Estimates from a network trained on simulations for possibly hypothetical materials

- HgThN (space group P21/m), neutral N vacancy, N-rich: ML-DFT-r2SCAN formation energy 3.5 eV
- RbSb(PO4)2 (space group R-3), neutral O vacancy, O-rich: ML-DFT-r2SCAN formation energy 3.6 eV